Q: What does ML-r2SCAN with HSE06's shift give for a-YLaPbO<sub>x</sub> (Y:La:Pb = 47:43:10) (remark: a learned potential made the glass; this method failed a lab check)?
A: The predicted Tauc gap energy E<sub>T</sub> is 3.7 eV.

Q: What does ML-r2SCAN with HSE06's shift give for amorphous Hf37Ga36Fe17Ge10 oxide (remark: a learned potential made the glass; this method failed a lab check)?
A: The predicted Tauc gap energy E<sub>T</sub> is 4.4 eV.

Q: What does ML-r2SCAN with HSE06's shift give for a-Ge–Te–Se (13 at.% Ge, 49 at.% Te and 38 at.% Se) (remark: a learned potential made the glass; this method failed a lab check)?
A: The predicted Tauc gap energy E<sub>T</sub> is 0.9 eV.

Q: What does ML-r2SCAN with HSE06's shift give for a-TaZrScYO<sub>x</sub> (Ta:Zr:Sc:Y = 31:29:28:12) (remark: a learned potential made the glass; this method failed a lab check)?
A: The predicted Tauc gap energy E<sub>T</sub> is 4.9 eV.

Q: What does ML-r2SCAN with HSE06's shift give for a-Ge–As–S (15 at.% Ge, 44 at.% As and 41 at.% S) (remark: a learned potential made the glass; this method failed a lab check)?
A: The predicted Tauc gap energy E<sub>T</sub> is 1.5 eV.

Q: What does ML-r2SCAN with HSE06's shift give for a-W-Y-O-N (cation ratio W:Y = 69:31, N/(N+O) = 0.66) (remark: a learned potential made the glass; this method failed a lab check)?
A: The predicted Tauc gap energy E<sub>T</sub> is 3.0 eV.

Q: What does ML-r2SCAN with HSE06's shift give for a-Si-Ca-Al-O-N (cation ratio Si:Ca:Al = 79:14:7, N/(N+O) = 0.23) (remark: a learned potential made the glass; this method failed a lab check)?
A: The predicted Tauc gap energy E<sub>T</sub> is 5.7 eV.

Task: estimate the ML-r2SCAN with HSE06's shift result for amorphous Mg57Sb17Ca16Zr10 oxide (remark: a learned potential made the glass; this method failed a lab check).
Answer: predicted Tauc gap energy E<sub>T</sub> 4.2 eV